Predictions of a model fitted to DFT for possibly hypothetical materials (not first-principles results).

Task: estimate the ML-HSE06 result for RbMgH2F [P4/mmm].
Answer: estimated bandgap energy 4.15 eV

Q: What does ML-HSE06 give for Ti4TeO11 [P-1]?
A: The estimated bandgap energy is 3.70 eV.